Learned estimates of DFT results (not simulated directly):

[ML-DFT-r2SCAN] Pt11PdCu4Zn3 in R-3m, No. 166: plasma frequency = 4.9 eV
[ML-DFT-r2SCAN] Au2Ni in P-3m1, No. 164: plasma frequency = 6.0 eV
[ML-DFT-r2SCAN] Pd2Ag3Zn in P4/mmm: plasma frequency = 6.7 eV
[ML-DFT-r2SCAN] BaZn2Sn2 in P21/m: plasma frequency = 4.3 eV
[ML-DFT-r2SCAN] La6Ag5Al in Cmmm: plasma frequency = 3.1 eV
[ML-DFT-r2SCAN] Pt12MoBiSr3 in P-4m2, No. 115: plasma frequency = 2.7 eV
[ML-DFT-r2SCAN] V3Hf2Si4 in P2_1/c, No. 14: plasma frequency = 2.7 eV
[ML-DFT-r2SCAN] AlCo5Ta2N2 in P4/mbm, No. 127: plasma frequency = 2.5 eV
[ML-DFT-r2SCAN] YPd2Ge4 in Pnma: plasma frequency = 3.4 eV
[ML-DFT-r2SCAN] ordered TiGa2Si0.5Sn0.5W in I-4m2, No. 119: plasma frequency = 2.7 eV
[ML-DFT-r2SCAN] MnFe4B4 in Cmc21: plasma frequency = 3.1 eV
[ML-DFT-r2SCAN] Au2Ag3ZrBa8 in I4mm, No. 107: plasma frequency = 1.9 eV
[ML-DFT-r2SCAN] MnCo2 in I4/mmm: plasma frequency = 5.6 eV
[ML-DFT-r2SCAN] ZrY3Pt8 in P3m1: plasma frequency = 2.9 eV
[ML-DFT-r2SCAN] Sr3Sb4Ga4 in Immm, No. 71: plasma frequency = 3.0 eV
[ML-DFT-r2SCAN] Pd2Mg2Hf3 in C2/m, No. 12: plasma frequency = 3.0 eV
[ML-DFT-r2SCAN] Al2Ba6NBr in Fm-3m, No. 225: plasma frequency = 2.1 eV
[ML-DFT-r2SCAN] In9Ga27Sn9Pt7 in Immm: plasma frequency = 3.6 eV
[ML-DFT-r2SCAN] Bi8Ga4Hf21 in I-4, No. 82: plasma frequency = 1.8 eV
[ML-DFT-r2SCAN] Mn3Cr2Cu10Si5 in Amm2: plasma frequency = 2.3 eV
[ML-DFT-r2SCAN] Ni4Zr2ScGe4 in Immm, No. 71: plasma frequency = 2.4 eV
[ML-DFT-r2SCAN] Mo8Ti7MgC16 in R-3m, No. 166: plasma frequency = 2.8 eV
[ML-DFT-r2SCAN] Y5Ti4Nb2Ru in R-3m: plasma frequency = 2.0 eV
[ML-DFT-r2SCAN] Sn3La5N in P6_3/mcm, No. 193: plasma frequency = 0.6 eV
[ML-DFT-r2SCAN] ordered Zr0.5Ti0.5Au2 in P4/mmm, No. 123: plasma frequency = 2.6 eV
[ML-DFT-r2SCAN] Al3Ta3Si in Imm2, No. 44: plasma frequency = 2.6 eV
[ML-DFT-r2SCAN] Au9Cu7InAl4 in Pmmm, No. 47: plasma frequency = 6.5 eV
[ML-DFT-r2SCAN] Cr3InCu3As4Rh in I-4m2, No. 119: plasma frequency = 2.8 eV
[ML-DFT-r2SCAN] Pd14PtRh in Amm2, No. 38: plasma frequency = 5.1 eV
[ML-DFT-r2SCAN] LaPb3 in Pm-3m: plasma frequency = 6.6 eV
[ML-DFT-r2SCAN] Ir2TiO6 in Cmmm, No. 65: plasma frequency = 1.9 eV
[ML-DFT-r2SCAN] NbY3 in Pmmn, No. 59: plasma frequency = 2.1 eV